Surrogate-model predictions

| Crystal | Space group | System | Method | Remark | Result |
|---|---|---|---|---|---|
| wurtzite GaN | P63mc | Cu on Ga's site next to Sn on Ga's site | ML-estimated hybrid DFT (HSE06) | shallow levels aren't counted | (0/-1) level relative to the valence band maximum 1.34 eV |
| β-Si3N4 | P63/m | C on Si's site next to Na on Si's site | ML-predicted hybrid DFT (HSE06) | - | pair binding energy (neutral defects, positive means attraction) 1.95 eV |
| bixbyite In2O3 | Ia-3 | Zr on In's site next to interstitial Be | ML-predicted hybrid DFT (HSE06) | - | pair binding energy ((Zr_In-Be_i) (q = +3) from Zr_In (q = +1) + Be_i (q = +2), positive means attraction) -0.73 eV |
| m-hafnium(IV) oxide | - | pair made of a Na-on-Hf substitution and a K-on-Hf substitution | estimated hybrid DFT (HSE06) | - | pair binding energy ((K_Hf-Na_Hf) (q = -4) from K_Hf (q = -1) + Na_Hf (q = -3), positive means attraction) 0.82 eV |
| monoclinic zirconium(IV) oxide | P21/c | pair made of a Si-on-O substitution and a Be-on-Zr substitution | ML-hybrid DFT (HSE06) | - | pair binding energy ((Be_Zr-Si_O) (q = +2) from Be_Zr (q = -2) + Si_O (q = +4), positive means attraction) 4.63 eV |
| BeO | P63mc | Sb migration by the interstitial mechanism, wurtzite, charge +5 | ML-DFT (r2SCAN) | - | migration barrier 4.11 eV |
| diamond-cubic Ge | Fd-3m | O on Ge's site next to interstitial Na | surrogate hybrid DFT (HSE06) | - | pair binding energy ((O_Ge-Na_i) (q = +1) from O_Ge (q = 0) + Na_i (q = +1), positive means attraction) 0.84 eV |
| h-boron nitride | - | pair made of a Cl-on-N substitution and a Cl-on-N substitution | ML-estimated hybrid DFT (HSE06) | shallow levels aren't counted | (+4/+2) level relative to the valence band maximum 2.09 eV |
| alpha-aluminum(III) oxide | R-3c | pair made of a W-on-Al substitution and a Br-on-O substitution | ML-predicted hybrid DFT (HSE06) | - | pair binding energy (neutral defects, positive means attraction) 2.57 eV |
| alpha-quartz silicon(IV) oxide | - | pair made of Cu at an interstitial site and a Te-on-O substitution | ML-hybrid DFT (HSE06) | - | pair binding energy ((Te_O-Cu_i) (q = +2) from Te_O (q = +1) + Cu_i (q = +1), positive means attraction) 0.16 eV |
| hafnium zirconate (HfZrO4) | Pc | pair made of a Sr-on-Hf substitution and a Ge-on-Hf substitution, an ordered alloy | ML-estimated hybrid DFT (HSE06) | shallow levels aren't counted | (+1/0) level relative to the valence band maximum 0.65 eV |
| zinc-blende indium monophosphide | - | pair made of F at an interstitial site and a B-on-In substitution | ML-hybrid DFT (HSE06) | - | pair binding energy ((B_In-F_i) (q = +1) from B_In (q = 0) + F_i (q = +1), positive means attraction) 0.48 eV |
| zircon-type ZrSiO4 | I41/amd | Sb_i diffusion, charge state +1 | ML-predicted DFT (r2SCAN) | - | migration barrier 0.49 eV |
| Si2N2O | Cmc21 | C on N's site next to Ga on Si's site | ML-hybrid DFT (HSE06) | - | pair binding energy (neutral defects, positive means attraction) 0.64 eV |
| zinc-blende gallium monoarsenide | F-43m | pair made of a Hf-on-Ga substitution and a Cu-on-Ga substitution | ML-predicted hybrid DFT (HSE06) | - | pair binding energy (neutral defects, positive means attraction) 1.55 eV |
| wurtzite aluminium nitride | P63mc | pair made of a Be-on-Al substitution and an As-on-N substitution | estimated hybrid DFT (HSE06) | - | pair binding energy (neutral defects, positive means attraction) 1.89 eV |
| BAs | F-43m | Nb migration by the vacancy mechanism, zinc-blende, on B's site, paired with a vacancy of B, charge +1 | ML-predicted hybrid DFT (HSE06) | - | migration barrier 4.34 eV |
| 4H-carborundum | P63mc | diffusion of the Cu_Si-Vac_Si complex, charge state -1 | ML-hybrid DFT (HSE06) | - | migration barrier 3.92 eV |
| α-quartz GeO2 | P3121 | K on Ge's site next to Si on Ge's site | ML-hybrid DFT (HSE06) | - | pair binding energy ((K_Ge-Si_Ge) (q = -3) from K_Ge (q = -3) + Si_Ge (q = 0), positive means attraction) 0.36 eV |
| zinc-blende gallium(III) antimonide | F-43m | diffusion of the Nb_Ga-Vac_Ga complex, charge state +2 | estimated DFT (r2SCAN) | - | migration barrier 1.83 eV |
| rutile TiO2 | P42/mnm | Cu on Ti's site next to Sn on Ti's site | estimated hybrid DFT (HSE06) | shallow levels aren't counted | (+1/0) level's depth below the conduction band minimum 3.09 eV |
| diamond cubic Si | Fd-3m | Ag on Si's site next to In on Si's site | ML-predicted hybrid DFT (HSE06) | shallow levels aren't counted | (+1/0) level relative to the valence band maximum 0.17 eV |
| rhombohedral yttrium oxide fluoride | R-3m | Sb_i diffusion, charge state +3 | surrogate DFT (r2SCAN) | - | migration barrier 1.94 eV |
| zircon-type hafnium(IV) silicate | - | pair made of Si on the Hf site and a Sc-on-Si substitution | estimated hybrid DFT (HSE06) | - | pair binding energy (Fermi level in the middle of the gap, positive means attraction) 0.83 eV |
| β-gallium sesquioxide | C2/m | pair made of a Ga vacancy defect and a Cu-on-Ga substitution | estimated hybrid DFT (HSE06) | - | pair binding energy (Fermi level at the host's own trapped hole's level, positive means attraction) 0.64 eV |